Estimates for ideal, clean interfaces

We ran ML-predicted r²SCAN+rVV10 on Ge(110) (Fd-3m) grown on YScO₃(100) (Pnma) and found that its work of interfacial separation is 1.3 J/m2. When the Zr(0001)/Ga₂O₃(0001) (corundum structure) interface is calculated with ML-predicted r²SCAN+rVV10 (remark: this method failed a lab check: a work of adhesion's change between two substrates), the work of separation (WoS) is 2.6 J/m2. We ran ML-predicted r²SCAN+rVV10 on MnPd(110) (P4/mmm) grown on Mo₂GaC(0001) (P6₃/mmc) and found that its work of interfacial separation is 4.2 J/m2. We ran ML-predicted r²SCAN+rVV10 on TaN(10-10) (P-62m) grown on K₂Te(110) (Fm-3m) (remark: this method failed a lab check: work of separation) and found that its work of interfacial separation is 1.3 J/m2. When NbC(100) (Fm-3m) grown on Mo₃Si(100) (Pm-3n) is calculated with ML-predicted r²SCAN+rVV10, the work of interfacial separation is 2.7 J/m2. We ran ML-predicted r²SCAN+rVV10 on Pd(100) (Fm-3m) grown on RbCl(110) (Fm-3m) (remark: this method failed a lab check: work of separation) and found that its work of interfacial separation is 0.6 J/m2. When HfB₂(0001) (P6/mmm) grown on ZrTe₂(0001) (P-3m1) is calculated with ML-predicted r²SCAN+rVV10, the work of interfacial separation is 2 J/m2. When the RuAl(110)/SrMoO₄(112) (scheelite structure) interface is calculated with ML-predicted r²SCAN+rVV10 (remark: this method failed a lab check: a work of adhesion's change between two substrates), the work of separation (WoS) is 0.8 J/m2.